In place of calculations or measurements, all entries below give a machine-learned model's estimate of what the named method would yield. Some random noise has been added.

The relaxed separation energy per unit area for an interface holding O at an areal density of 13.3 nm^-2 between CoAl(110) and Ta-ended TaN(10-11) (tungsten carbide structure) (remark: not checked against measurements), according to ML-estimated r2SCAN, is 1.47 J/m².
Property: relaxed interfacial work of separation; system: the Sn(100)/W-ended W2B(001) (CuAl2 structure) junction incorporating 7.0e14 H atoms per square centimetre (remark: this method has passed no lab check, and failed one on pairs that react); ML-estimated r2SCAN+rVV10 value: 1.93 J/m2.
The short answer is that the ML-estimated HSE06 pair binding energy (energy of the isolated neutral defects minus that of the neutral pair) for an extra Zn atom between lattice sites adjacent to an extra Sc atom between lattice sites in SiGe (F-43m) is about 1.19 eV.
ML-estimated HSE06 puts the total binding energy for a vacancy with two Ga and one Sb on neighbouring lattice sites in germanium (remark: all defects neutral) at about 2.7 eV.
As for one As atom in place of a host Ge atom and vanadium at an interstitial site side by side in germanium, the binding energy (cost of moving the two defects far apart, all species neutral) with ML-estimated HSE06 comes out at about 0.37 eV.
For θ-Al2O3 containing substitutional H on the O site and one B atom in an interstitial position as nearest neighbours, the ML-estimated HSE06 neutral binding energy (referenced to the two isolated neutral defects, positive if pairing is favoured) is 1.2 eV.
For reference, the ML-estimated HSE06 pair dissociation energy (energy needed to split the neutral pair into isolated neutral defects) for a complex of substitutional Ru on the Si site and a single Na interstitial at nearest-neighbour separation in SiGe, ordered as zinc blende (the real alloy is random) is 1.4 eV.
